Estimated by a model fitted to DFT

{"formula": "P-3m1 Ag2F(10-10) on Fdd2 PdF4(010)", "xc": "surrogate r²SCAN+rVV10", "remark": "this method failed a lab check: work of separation", "work of separation W_sep [J/m2]": 1.98}
{"formula": "D022 NbGa3(101)/rhombohedral NaLuS2(10-14) stack", "xc": "surrogate r²SCAN+rVV10", "remark": "this method failed a lab check: work of separation", "work of separation W_sep [J/m2]": 0.88}
{"formula": "cubic ZrN(100)/cubic Rb2O(111) stack", "xc": "surrogate r²SCAN+rVV10", "remark": "this method failed a lab check: work of separation", "work of separation W_sep [J/m2]": 0.37}
{"formula": "cubic HfO2(111)/trigonal Pr2O2S(0001) stack", "xc": "surrogate r²SCAN+rVV10", "work of separation W_sep [J/m2]": 1.02}
{"formula": "tetragonal Ti4O5(001)/fcc Cu(100) stack", "xc": "surrogate r²SCAN+rVV10", "work of separation W_sep [J/m2]": 1.95}
{"formula": "Immm Li2PdO2(011) on R-3m Ba3V2O8(0001)", "xc": "surrogate r²SCAN+rVV10", "work of separation W_sep [J/m2]": 1.04}
{"formula": "cubic LaMg(100)/tetragonal Hf3Si2(111) stack", "xc": "surrogate r²SCAN+rVV10", "work of separation W_sep [J/m2]": 2.47}
{"formula": "cubic YSe(100)/tetragonal Ni3P(100) stack", "xc": "surrogate r²SCAN+rVV10", "work of separation W_sep [J/m2]": 2.4}
{"formula": "hexagonal Hf(10-11)/cubic MgSe(100) stack", "xc": "surrogate r²SCAN+rVV10", "remark": "this method failed a lab check: work of separation", "work of separation W_sep [J/m2]": 1.62}
{"formula": "Fm-3m NdS(100) on R-3m PtCoO2(01-12)", "xc": "surrogate r²SCAN+rVV10", "work of separation W_sep [J/m2]": 2.29}
{"formula": "tetragonal Cu2ZnSiTe4(110)/tetragonal BiOF(001) stack", "xc": "surrogate r²SCAN+rVV10", "work of separation W_sep [J/m2]": 0.34}
{"formula": "bcc Mo(110)/hexagonal Ru(10-10) stack", "xc": "surrogate r²SCAN+rVV10", "work of separation W_sep [J/m2]": 5.74}
{"formula": "Heusler Co2MnSn(110)/β-Mo2N(001) stack", "xc": "surrogate r²SCAN+rVV10", "work of separation W_sep [J/m2]": 3.45}
{"formula": "Fm-3m Ir2P(111) on Fm-3m Li3Sb(100)", "xc": "surrogate r²SCAN+rVV10", "remark": "this method failed a lab check: work of separation", "work of separation W_sep [J/m2]": 2.06}
{"formula": "hexagonal NbSi2(10-10)/ε-Cu15Si4(110) stack", "xc": "surrogate r²SCAN+rVV10", "work of separation W_sep [J/m2]": 3.68}
{"formula": "monoclinic ZrTe3(10-1)/rhombohedral Th3N4(01-15) stack", "xc": "surrogate r²SCAN+rVV10", "remark": "this method failed a lab check: work of separation", "work of separation W_sep [J/m2]": 1.19}
{"formula": "Ni(001)/GaN(10−10) (wurtzite type) interface", "xc": "surrogate r²SCAN+rVV10", "remark": "this method failed its lab check", "work of separation W_sep [J/m2]": 2.84}
{"formula": "orthorhombic SrSn(010)/bcc Mo(110) stack", "xc": "surrogate r²SCAN+rVV10", "work of separation W_sep [J/m2]": 1.81}
{"formula": "hexagonal WB2(0001)/orthorhombic Ge2ON2(100) stack", "xc": "surrogate r²SCAN+rVV10", "remark": "this method failed a lab check: work of separation", "work of separation W_sep [J/m2]": 3.71}
{"formula": "R-3m Sr3V2O8(0001) on P63mc InN(11-20)", "xc": "surrogate r²SCAN+rVV10", "work of separation W_sep [J/m2]": 0.87}
{"formula": "C2/m Sr2Ru3O10(100) on Fm-3m Rb2S(111)", "xc": "surrogate r²SCAN+rVV10", "remark": "this method failed a lab check: work of separation", "work of separation W_sep [J/m2]": 0.56}
{"formula": "fcc Rh(110)/fergusonite GdNbO4(010) stack", "xc": "surrogate r²SCAN+rVV10", "remark": "this method failed a lab check: work of separation", "work of separation W_sep [J/m2]": 1.16}
{"formula": "marcasite-type CuSe2(010)/pyroxene-type BiGaO3(001) stack", "xc": "surrogate r²SCAN+rVV10", "remark": "this method failed a lab check: work of separation", "work of separation W_sep [J/m2]": 0.53}
{"formula": "Pm-3m TmIn3(111) on Pnnm NiSb2(010)", "xc": "surrogate r²SCAN+rVV10", "work of separation W_sep [J/m2]": 1.37}
{"formula": "Pnma P2O5(100) on R-3m KYS2(10-14)", "xc": "surrogate r²SCAN+rVV10", "work of separation W_sep [J/m2]": 0.31}
{"formula": "fcc Al(110)/orthorhombic PbZrO3(001) stack", "xc": "surrogate r²SCAN+rVV10", "remark": "this method failed a lab check: work of separation", "work of separation W_sep [J/m2]": 1.37}
{"formula": "tetragonal Ti2N(110)/orthorhombic NiSi(001) stack", "xc": "surrogate r²SCAN+rVV10", "work of separation W_sep [J/m2]": 4.43}
{"formula": "Sr(001) on NbC(001) (rock salt structure)", "xc": "surrogate r²SCAN+rVV10", "remark": "this method has passed no lab check, and failed one on pairs that react", "work of separation W_sep [J/m2]": 1.38}
{"formula": "Re(0001) on B-ended VB2(0001) (aluminium diboride structure)", "xc": "surrogate r²SCAN+rVV10", "remark": "this method has passed no lab check, and failed one on pairs that react", "work of separation W_sep [J/m2]": 4.88}
{"formula": "bcc Ta(110)/tetragonal BAsO4(100) stack", "xc": "surrogate r²SCAN+rVV10", "remark": "this method failed a lab check: work of separation", "work of separation W_sep [J/m2]": 3.88}
{"formula": "Zn(0001)/Sr-ended SrHfO3(010) (orthorhombic perovskite type) interface", "xc": "surrogate r²SCAN+rVV10", "remark": "this method failed a lab check: a work of adhesion's change between two substrates", "work of separation W_sep [J/m2]": 0.94}
{"formula": "rhombohedral Bi(01-12)/rhombohedral Ni3C(01-12) stack", "xc": "surrogate r²SCAN+rVV10", "work of separation W_sep [J/m2]": 2.49}